strontium calcium oxide SrCa2O3 (No. 71)
functional: ML-r2SCAN
strongest infrared line: 237 cm-1